Machine-learning estimates, not calculations

With ML-predicted r²SCAN+rVV10, we obtain for the cubic ErNiSb(110)/cubic InAs(110) interface a work per unit area to separate the interface into two free surfaces of 1.82 J/m2.

With ML-predicted r²SCAN+rVV10, we obtain for Fm-3m TbAs(100) on F-43m GaAs(110) (remark: this method failed a lab check: work of separation) a work per unit area to separate the interface into two free surfaces of 0.61 J/m2.

With ML-predicted r²SCAN+rVV10, we obtain for the B35 CoSn(0001)/trigonal BaMg$_{2}$As$_{2}$(0001) interface (remark: this method failed a lab check: work of separation) a work per unit area to separate the interface into two free surfaces of 1.48 J/m2.

With ML-predicted r²SCAN+rVV10, we obtain for the full-Heusler Co$_{2}$FeSi(110)/monoclinic Cu$_{2}$SnS$_{3}$(010) interface (remark: this method failed a lab check: work of separation) a work per unit area to separate the interface into two free surfaces of 2.5 J/m2.

Calculations on the cubic Cu$_{3}$Au(110)/trigonal Ni$_{2}$In$_{3}$(10$\bar{1}$0) interface with ML-predicted r²SCAN+rVV10 yield a work per unit area to separate the interface into two free surfaces of 2.89 J/m2.

Calculations on the tetragonal AgInS$_{2}$(101)/zircon-type HfSiO$_{4}$(100) interface with ML-predicted r²SCAN+rVV10 yield a work per unit area to separate the interface into two free surfaces of 0.48 J/m2.

With ML-predicted r²SCAN+rVV10, we obtain for Ni(111) on N-terminated MoN(11$\bar{2}$0) (δ-MoN structure) (remark: this method has passed no lab check, and failed one on pairs that react) a reversible work per unit area to separate the interface into two free surfaces of 2.43 J/m2.

Calculations on the cubic VH$_{2}$(110)/tetragonal Cs$_{2}$HgO$_{2}$(101) interface with ML-predicted r²SCAN+rVV10 (remark: this method failed a lab check: work of separation) yield a work per unit area to separate the interface into two free surfaces of 0.32 J/m2.